Formula  Space group  Functional  Result
PdLa  Pm-3m  ML-r²SCAN  Im ε_inter at ħω = 1 eV 6.6
Al9InGa2N12  P21  ML-HSE06  birefringence 0.030